Estimated by a model fitted to DFT

Task: estimate the ML-estimated DFT (r2SCAN) result for Mo<sub>i</sub> migration in wurtzite GaN (q = +4).
Answer: migration barrier 1.67 eV

Task: estimate the surrogate DFT (r2SCAN) result for Pd<sub>i</sub> migration in zinc-blende InP (q = +1).
Answer: migration barrier 0.4 eV

Q: What does surrogate hybrid DFT (HSE06) give for Li migration by the vacancy mechanism in Al2O3 (space group C2/m) (θ-phase, on Al's site, paired with a vacancy of Al, charge -5)?
A: The migration barrier is 2.19 eV.

Task: estimate the ML-DFT (r2SCAN) result for migration of the N<sub>F</sub>–v<sub>F</sub> pair in fluorite-type CaF<sub>2</sub> (q = -1).
Answer: migration barrier 1.55 eV

Q: What does estimated hybrid DFT (HSE06) give for P migration by the interstitial mechanism in ZnO (space group P63mc) (wurtzite, charge -1)?
A: The migration barrier is 1.17 eV.

Task: estimate the ML-DFT (r2SCAN) result for Si<sub>i</sub> migration in zinc-blende GaP (q = -2).
Answer: migration barrier 1.02 eV

Q: What does ML-predicted DFT (r2SCAN) give for In<sub>i</sub> migration in zinc-blende CdTe (q = +3)?
A: The migration barrier is 1.05 eV.

Task: estimate the estimated hybrid DFT (HSE06) result for Br<sub>i</sub> migration in tetragonal SnO (q = -1).
Answer: migration barrier 0.39 eV

Task: estimate the ML-DFT (r2SCAN) result for Fe<sub>i</sub> migration in anatase TiO<sub>2</sub> (q = +4).
Answer: migration barrier 1.01 eV

Q: What does ML-DFT (r2SCAN) give for migration of the B<sub>Mg</sub>–v<sub>Mg</sub> pair in rock-salt MgO (q = -1)?
A: The migration barrier is 2 eV.

Task: estimate the ML-predicted DFT (r2SCAN) result for Ti<sub>i</sub> migration in tetragonal ZrO<sub>2</sub> (q = +4).
Answer: migration barrier 2.43 eV

Q: What does ML-predicted DFT (r2SCAN) give for Si<sub>i</sub> migration in zinc-blende ZnTe (q = +1)?
A: The migration barrier is 0.68 eV.